Approximate values from a learned model (not first-principles results)

When sulfur substituting for nitrogen in tetragonal SrBe₂N₂ (I4/mcm) is calculated with ML-r²SCAN with HSE06 band edges (remark: further charges may be stable), the transition level above valence band (+1/0) is 3.09 eV.
When Sc on Mg's site in Mg6Se5S (C2/m) is calculated with ML-r²SCAN with HSE06 band edges (remark: further charges may be stable), the transition level above valence band (+1/0) is 2.52 eV.
When C on Hf's site in Na2HfC2O7 (P-1) is calculated with ML-r²SCAN with HSE06 band edges (remark: further charges may be stable), the transition level above valence band (+1/0) is 1.33 eV.
When aluminum substituting for germanium in tetragonal ordered CdSn₀.₅Ge₀.₅P₂ (I4̄) is calculated with ML-r²SCAN with HSE06 band edges (remark: further charges may be stable), the transition level above valence band (+1/0) is 0.01 eV.
When Si on Ga's site in CuGa2AsS2 (I-4m2) is calculated with ML-r²SCAN with HSE06 band edges (remark: further charges may be stable), the transition level above valence band (+1/0) is 1.12 eV.
When In on Cd's site in CdS (F-43m) is calculated with ML-r²SCAN with HSE06 band edges (remark: further charges may be stable), the transition level above valence band (+1/0) is 2.08 eV.
When P on Ga's site in Ga3AlP4 (P-43m) is calculated with ML-r²SCAN with HSE06 band edges (remark: further charges may be stable), the transition level above valence band (+1/0) is 1.37 eV.
We ran ML-DFT-HSE06 on fluorine substituting for oxygen in tetragonal CaHfV₂O₈ (I4̄m2) (remark: further charges may be stable) and found that its transition level above valence band (+1/0) is 2.98 eV.